Neither calculated nor measured, every value below is a machine-learned model's estimate of what the named method would find. Some random noise has been added.

Applied to a single Ta interstitial at the boundary between SiGe(001) and a film of amorphous HfO1.22N0.52 (remark: an idealized interface; a learned potential made the glass), ML-r2SCAN gives the segregation energy (energy change on moving the dopant from inside the semiconductor to its most stable interface site) as about -2.9 eV.
If ML-r2SCAN+rVV10 is used for the CuPd(110)/SiO2(111) (α-cristobalite structure) boundary decorated with a sheet density of 1.9e14 N atoms per cm² (remark: this method failed a lab check: a work of adhesion's change between two substrates), the resulting relaxed work of adhesion is about 0.6 J/m2.
The ML-HSE06 number for the association energy (energy released on pairing, with all species neutral) of the Ru interstitial and the Zr interstitial in adjacent positions in the ZnSe lattice is 1.9 eV.
At the ML-r2SCAN level, the interface segregation energy for Ti5Si3 on Ge(110) with As on a host lattice site at the interface (remark: an idealized interface) is -1.40 eV.
What does ML-HSE06 give for the neutral-pair binding energy of Sb substituting for Se with the Li_Mo substitutional defect as its nearest neighbour in monolayer MoSe2? about 1.2 eV.
The value we adopt for the ML-HSE06 pairing energy (isolated neutral defects minus neutral pair, positive if bound) of the Se-on-Ge substitution with Cu at a site normally held by Ge as its nearest neighbour in SiGe, ordered as zinc blende (the real alloy is random) is 1.7 eV.
Q: What is the ML-HSE06 vacancy-dopant cluster binding energy (amount by which the neutral cluster lies below all its isolated neutral parts) for the dopant-decorated vacancy BPV in Si (Fd-3m)? A: 2.4 eV.
With exchange and correlation described by ML-r2SCAN, the relaxed work of separation for Mg(0001) bonded to MoB2(10-14) (rhombohedral MoB2 structure) with 8.6 atoms/nm² of N in between (remark: not checked against measurements) is 2.1 J/m2.
The ML-HSE06 association energy (energy released on pairing, with all species neutral) for Ge occupying one Si site with the Ta_i defect as its nearest neighbour in Si is about 0.2 eV.
The ML-HSE06 value of the pair binding strength (energy by which the neutral pair lies below its separate neutral constituents) for the 1NN complex of Si on the Te sublattice with the In-on-Zn substitution in ZnTe (F-43m) is 2.05 eV.
Based on ML-HSE06, the defect-pair binding energy (all species neutral, positive for attraction) for MgO (Fm-3m) with the Zn_i defect sitting right next to one Ga atom in place of a host Mg atom is estimated at 2.7 eV.
Here the minimum segregation energy (interface minus semiconductor interior, at the most favourable site) for Bi occupying one Si site at the buried interface of NbGe2-covered SiGe(110) (remark: an idealized interface) is given by ML-r2SCAN as -1.17 eV.
ML-r2SCAN predicts the relaxed interfacial work of separation for the CuAu(101)/Si-ended La2SiO5(010) (X1 oxyorthosilicate structure) stack with 1/3 ML of Cl between the layers (remark: not checked against measurements) to be 0.07 J/m2.
ML-HSE06 predicts the total vacancy-dopant binding energy for a vacant site bordered by one B and one As in substitutional positions in silicon (remark: all defects neutral) to be 2.5 eV.
The ML-r2SCAN prediction for the best-site segregation energy (interface minus semiconductor interior) of a single H interstitial placed at the amorphous La0.6Al0.4O1.5-on-Ge(001) interface (remark: an idealized interface; a learned potential made the glass) is about -1.9 eV.
For reference, the ML-r2SCAN dopant segregation energy for a substitutional As atom where Gd meets Si(001) (remark: an idealized interface) is -2.46 eV.
The ML-r2SCAN functional places the interfacial dopant segregation energy for the Mo_i defect at the Si(001) face beneath a layer of V2C (remark: an idealized interface) at -2.2 eV.
Next is the F interstitial taken up by a vacancy on the Y sublattice in Y2O3 (remark: all defects neutral), where ML-HSE06 puts the binding energy at about 0.6 eV.
